Surrogate-model predictions

[surrogate HSE06] o-HfO2 (Pca21), C at an O site paired with Na substituting for Hf: binding energy of the -2 complex = 1.29 eV
[surrogate HSE06] hafnon, HfSiO4, Mg on Si's site next to W on Si's site (remark: shallow levels aren't counted): thermodynamic charge transition level (+2/+1) from the valence band = 0.9 eV
[estimated HSE06] cubic Sc2O3 (Ia-3), substitutional Re on the Sc site and one Ge atom in place of a host Sc atom on neighbouring sites (remark: shallow levels aren't counted): transition level above valence band (+4/+3) = 1.22 eV
[ML-predicted r2SCAN] ZrSiO4, interstitial Sn, q = +4, zircon-type: migration barrier = 1.26 eV
[surrogate HSE06] 4H-SiC, nearest-neighbor pair of interstitial hydrogen and interstitial iron: stabilization energy of the pair in Fe_i(0) + H_i(-1) → Fe_i–H_i(-1) = 0.48 eV
[surrogate HSE06] 2H-WSe2, complex of a B atom occupying a W site and Ti at a W site (remark: shallow levels aren't counted): 0/-1 level, VBM-referenced = 0.25 eV
[surrogate HSE06] rock-salt MgO, nearest-neighbor pair of phosphorus replacing an oxygen atom and carbon at an oxygen site: complex binding energy with E_F at the valence band's top = -3.05 eV
[surrogate HSE06] orthorhombic Si2N2O, C at a N site paired with a Na_Si substitution: pair binding energy (C_N(-1) + Na_Si(-3) → C_N–Na_Si(-4)) = -2.31 eV
[ML-estimated HSE06] wurtzite GaN, complex of Be at a Ga site and a Ga atom at an interstitial site: complex binding energy for total charge 0 = 2.3 eV
[estimated HSE06] beta-Si3N4 (P63/m), Mg_Si-Sb_Si pair (remark: shallow levels aren't counted): +1/0 level relative to the VBM = 0.28 eV
[estimated HSE06] zinc-blende GaP (F-43m), single Fe interstitial as a nearest neighbour of the Ge-on-Ga substitution (remark: shallow levels aren't counted): thermodynamic +2/+1 level above the valence band = 0.68 eV
[estimated r2SCAN] LaAlO3 (R-3c), interstitial antimony diffusion, rhombohedral, charge -1: migration barrier = 0.87 eV
[ML-estimated HSE06] 2H-AlN, one Y atom in place of a host Al atom adjacent to S on the N sublattice (remark: shallow levels aren't counted): +1/0 thermodynamic level (from VBM) = 5.04 eV
[estimated HSE06] silicon, Al on the Si site paired with a Bi_Si substitution: binding energy (positive if they attract) (Al_Si(-1) + Bi_Si(+1) → Al_Si–Bi_Si(0)) = 0.67 eV
[ML-HSE06] bixbyite In2O3, As_O-In_i complex: binding energy (positive if they attract) (As_O(+3) + In_i(+3) → As_O–In_i(+6)) = -2.04 eV
[ML-estimated hybrid DFT (HSE06)] CaF2 (Fm-3m), vanadium migration by the interstitial mechanism, fluorite-type, charge +5: migration barrier = 2.45 eV
[ML-estimated HSE06] Hf0.5Zr0.5O2 in hafnia's polar orthorhombic form, with Hf and Zr in alternate (001) planes, single Sc atom replacing Hf in the first coordination shell of substitutional Mn on the Hf site: charge-neutral pair binding energy = 0.55 eV
[surrogate HSE06] hexagonal La2O3, Mn_La-N_O pair (remark: shallow levels aren't counted): +1/0 transition level relative to the CBM (downward) = 3.01 eV
[ML-HSE06] wurtzite ZnO (P63mc), nearest-neighbor pair of a Ni interstitial and Cl on the O site: binding energy (attraction positive) for Cl_O(+1) + Ni_i(+1) → Cl_O–Ni_i(+2) = -0.59 eV
[surrogate HSE06] rutile GeO2 (P42/mnm), Al on Ge's site next to La on Ge's site (remark: shallow levels aren't counted): E(-1/-2) − E_VBM = 1.53 eV
[ML-predicted HSE06] c-BN, C_N-F_N complex (remark: shallow levels aren't counted): transition level for +1/0 relative to the VBM = 4.22 eV
[ML-estimated HSE06] α-Al2O3, substitutional Sn on the Al site directly beside Mg on the Al sublattice: binding energy (Fermi level at mid-gap) = 0.57 eV
[ML-estimated HSE06] diamond, F on C's site next to interstitial K: binding energy, neutral complex from neutral partners = 5.35 eV
[ML-HSE06] zinc-blende CdTe, W(Cd) diffusing via V(Cd) in charge state -3: diffusion barrier = 1.61 eV